Estimates, from a fitted model

# ML-estimated dielectric constant; ML-estimated Debye temperature Θ_D [kelvin]; ML-estimated mean atomic volume [Å³]; ML-estimated highest phonon frequency [cm⁻¹]; ML-estimated band gap [eV]
YSr4Bi3O10 [Cm] is 22 290 17.16 656 3.19
IrBa$_{3}$SrO$_{6}$ is 15 290 16.60 603 0.80
CsF0.7H0.3 is 8 140 28.4 607 6.03
Bi$_{3}$TbSr$_{4}$O$_{10}$ [Cm, monoclinic] is 22 280 17.19 657 3.13
VH$_{5}$ is 7.8 460 7.54 2162 3.40
Dy$_{10}$O$_{24}$S$_{3}$ is 12 400 12.76 1106 5.96
O$_{13}$Rh$_{6}$Zn$_{4}$ [I-43m, cubic] is 10 420 10.98 626 2.08
Hf3CO8 [Pbcn] is 17 420 10.95 1367 5.58
BeAlGeO$_{5}$H is 7.1 710 9.14 1773 6.38
SrZnSiO4 [Cm] is 9 440 13.56 970 5.73
Er6Cu2Ge3O17 is 13 410 12.39 803 2.98
Zn$_{2}$Ge is 22 320 17.98 188 0.71
WMoBiKO$_{8}$ is 25 270 14.36 984 3.08
Ca2HoTaCe0.0173La0.0007O6.04 [Fm-3m] is 29 470 13.23 818 4.63
Bi$_{3}$Y$_{2}$Na$_{3}$O$_{9}$ is 21 300 15.49 589 2.90
Cr$_{2}$CaS$_{3}$O$_{12}$ is 7.0 490 12.44 1213 3.18
LuP2O4 [R-3m] is 7.6 350 14.11 1074 5.20
Ce3MgZr6V2O24 is 22 480 12.17 805 2.95
Ba$_{2}$DyNb$_{0.97}$Ta$_{0.03}$Ce$_{0.018}$O$_{6.04}$ is 41 430 15.11 811 3.76
Sr$_{2}$Si$_{2}$ZnSe$_{7}$ is 10 230 26.4 489 3.07
Ge3Bi2S9 is 16 210 24.4 438 2.00
Hf$_{0.25}$Zr$_{0.25}$Ti$_{0.2}$Sn$_{0.25}$Si$_{0.05}$O$_{2}$ is 26 500 11.44 834 3.66
RuFe$_{2}$ScO$_{6}$ is 20 500 10.65 687 0.91
GeLi$_{6}$SeO$_{8}$ is 7.7 550 9.87 866 4.96